Machine-learning estimates, not calculations

We ran ML-r2SCAN+rVV10 on the R-3m GaGeTe(0001)/Fd-3m Ge(110) interface and found that its work of separation per unit area is 0.28 J/m².
When the P6_3/mmc CaIn2P2(10-10)/I4mm Pb2ZrTiO6(110) [perovskite (100)] interface is calculated with ML-r2SCAN+rVV10, the work of separation per unit area is 0.64 J/m².
When the Fm-3m Pt(110)/P6_3/mmc CaIn2P2(0001) interface is calculated with ML-r2SCAN+rVV10 (remark: this method failed a lab check: work of separation), the work of separation per unit area is 3.23 J/m².
When I41md NbP(001) on Pnma SrZnO2(001) is calculated with ML-r2SCAN+rVV10 (remark: this method failed a lab check: work of separation), the work of separation per unit area is 2.32 J/m².
We ran ML-r2SCAN+rVV10 on the C2/m TiO(201)/Fm-3m Co2MnSi(110) interface and found that its work of separation per unit area is 2.89 J/m².
We ran ML-r2SCAN+rVV10 on the Pm-3m ZrRu(110)/Pnma LaScO3(001) interface (remark: this method failed a lab check: work of separation) and found that its work of separation per unit area is 2.44 J/m².
We ran ML-r2SCAN+rVV10 on the Pnma Ir2Si(100)/P6_3/mmc Zr(0001) interface and found that its work of separation per unit area is 5.85 J/m².
When Fm-3m Th(110) on P21/m TaSe3(10-2) is calculated with ML-r2SCAN+rVV10, the work of separation per unit area is 2.42 J/m².
We ran ML-r2SCAN+rVV10 on the P-6m2 WC(11-20)/Fm-3m BaF2(111) interface (remark: this method failed a lab check: work of separation) and found that its work of separation per unit area is 0.85 J/m².
When the Imm2 Cu2GeTe3(010)/Fm-3m BaF2(111) interface is calculated with ML-r2SCAN+rVV10 (remark: this method failed a lab check: work of separation), the work of separation per unit area is 0.25 J/m².
When Pa-3 PdSb2(111) on I4/mcm CoSn2(110) is calculated with ML-r2SCAN+rVV10, the work of separation per unit area is 2.21 J/m².
When P63/mmc Co(10-10) on Fm-3m BaSe(100) is calculated with ML-r2SCAN+rVV10 (remark: this method failed a lab check: work of separation), the work of separation per unit area is 0.95 J/m².
We ran ML-r2SCAN+rVV10 on the Fd-3m Ge(111)/Fm-3m MgO(100) interface and found that its work of separation per unit area is 0.54 J/m².
We ran ML-r2SCAN+rVV10 on the Cmcm ScGe2(010)/P6_3/mmc Mo2GaC(0001) interface and found that its work of separation per unit area is 4.52 J/m².
When Cmcm InVO4(011) on Cmcm Ta3N5(110) is calculated with ML-r2SCAN+rVV10, the work of separation per unit area is 1.46 J/m².
When P21/c Co2Al9(101) on Fm-3m Rb2TeCl6(111) is calculated with ML-r2SCAN+rVV10 (remark: this method failed a lab check: work of separation), the work of separation per unit area is 0.95 J/m².